Machine-learning estimates for possibly hypothetical materials (not calculations)

CuGa2SbTe2 (space group I-4m2) by ML-r2SCAN → Tr(κ_L)/3 of the isotopically pure material at 300 K (BTE, r2SCAN functional) 13 W/(m K)
tetragonal BaCdPF (space group P4/nmm, No. 129) by ML-r2SCAN → Tr(κ_L)/3 of the isotopically pure material at 300 K (BTE, r2SCAN functional) 4 W/(m K)
tetragonal AgInPdO4 (space group I-4, No. 82), 300 K by ML-r2SCAN+rVV10 → κ_L (isotopically pure) 3 W/(m K)
monoclinic K3VF6 (space group C2/m, No. 12), 300 K by ML-r2SCAN+U → κ_L (isotopically pure) 1.3 W/(m K)
Cs3Rb7Zn5Sn5 (space group P63/m), temperature: 300 by ML-r2SCAN → Tr(κ_L)/3 of the isotopically pure material at 300 K (BTE, r2SCAN functional) 0.3 W/(m K)
monoclinic C4H3BrN2 (space group P21/c, No. 14), 300 K by ML-r2SCAN+rVV10 → κ_L (isotopically pure) 1.6 W/(m K)
monoclinic SrNbVO6 (space group C2/c, No. 15) by ML-r2SCAN → Tr(κ_L)/3 of the isotopically pure material at 300 K (BTE, r2SCAN functional) 2.4 W/(m K)
monoclinic Cd2Si2As3P (space group C2, No. 5) by ML-r2SCAN+rVV10 → Tr(κ_L)/3 of the isotopically pure material at 300 K (BTE, r2SCAN functional) 8 W/(m K)
Ba2SrGe3O9 (space group P21) by ML-r2SCAN → Tr(κ_L)/3 of the isotopically pure material at 300 K (BTE, r2SCAN functional) 1.1 W/(m K)
Ba2LaAg5S6 (space group C2/m), at 300 K by ML-r2SCAN → κ_L (isotopically pure) 0.7 W/(m K)
CsRb2As (space group Fm-3m), at 300 K by ML-r2SCAN → κ_L (isotopically pure) 0.5 W/(m K)
orthorhombic GdLuAl2O6 (space group Pmn21, No. 31), 300 K by ML-r2SCAN → κ_L (isotopically pure) 9 W/(m K)
rhombohedral strontium orthoborate (space group R-3c, No. 167), 300 K by ML-r2SCAN → κ_L (isotopically pure) 1.4 W/(m K)
monoclinic KCaPS4 (space group P21/m, No. 11), 300 K by ML-r2SCAN+rVV10 → κ_L (isotopically pure) 0.8 W/(m K)
orthorhombic Ba4Na6SrCd2Te10 (space group Amm2, No. 38), 300 K by ML-r2SCAN+rVV10 → κ_L (isotopically pure) 1.0 W/(m K)
orthorhombic Pb7In16HfO40 (space group Fmm2, No. 42), 300 K by ML-r2SCAN → κ_L (isotopically pure) 5 W/(m K)
Ni2MgO3 (space group Cmc21), at 300 K by ML-r2SCAN → κ_L (isotopically pure) 24 W/(m K)
monoclinic Na4CuAgAs2 (space group C2/m, No. 12), 300 K by ML-r2SCAN+rVV10 → κ_L (isotopically pure) 1.7 W/(m K)
triclinic Cs2K3H9Ir2Pb3 (space group P-1, No. 2), temperature: 300 by ML-r2SCAN → Tr(κ_L)/3 of the isotopically pure material at 300 K (BTE, r2SCAN functional) 0.6 W/(m K)
tetragonal Ba2Pt2Sn3O12 (space group I41/acd, No. 142) by ML-r2SCAN → Tr(κ_L)/3 of the isotopically pure material at 300 K (BTE, r2SCAN functional) 7 W/(m K)
AgCdGaS3 (space group Cm), temperature: 300 by ML-r2SCAN → Tr(κ_L)/3 of the isotopically pure material at 300 K (BTE, r2SCAN functional) 1.5 W/(m K)
monoclinic Ba4Ga2Se2S5 (space group C2/m, No. 12), 300 K by ML-r2SCAN+rVV10 → κ_L (isotopically pure) 1.0 W/(m K)
rhombohedral YHBr2 (space group R3m, No. 160), temperature: 300 by ML-r2SCAN+rVV10 → Tr(κ_L)/3 of the isotopically pure material at 300 K (BTE, r2SCAN functional) 11 W/(m K)
tetragonal Sr3Si2 (space group P43212, No. 96) by ML-r2SCAN+rVV10 → Tr(κ_L)/3 of the isotopically pure material at 300 K (BTE, r2SCAN functional) 1.6 W/(m K)
monoclinic neodymium orthotantalate (space group C2/c, No. 15), 300 K by ML-r2SCAN → κ_L (isotopically pure) 4 W/(m K)
monoclinic Zn4(P2Te6)3 (space group C2/m, No. 12) by ML-r2SCAN+rVV10 → Tr(κ_L)/3 of the isotopically pure material at 300 K (BTE, r2SCAN functional) 0.6 W/(m K)
monoclinic Sr5Al2In3Ga5S20 (space group Pc, No. 7), 300 K by ML-r2SCAN → κ_L (isotopically pure) 0.7 W/(m K)
rhombohedral Cd3GeCl8 (space group R-3m, No. 166) by ML-r2SCAN+rVV10 → Tr(κ_L)/3 of the isotopically pure material at 300 K (BTE, r2SCAN functional) 1.4 W/(m K)
monoclinic Mg3TeSeS (space group Cc, No. 9) by ML-r2SCAN → Tr(κ_L)/3 of the isotopically pure material at 300 K (BTE, r2SCAN functional) 8 W/(m K)
orthorhombic Ba3MoN4 (space group Pbca, No. 61) by ML-r2SCAN → Tr(κ_L)/3 of the isotopically pure material at 300 K (BTE, r2SCAN functional) 1.1 W/(m K)
LaMn5O12 (space group R-3m), at 300 K by ML-r2SCAN → κ_L (isotopically pure) 14 W/(m K)
Cu2GaAlS4 (space group P-3m1) by ML-r2SCAN → Tr(κ_L)/3 of the isotopically pure material at 300 K (BTE, r2SCAN functional) 8 W/(m K)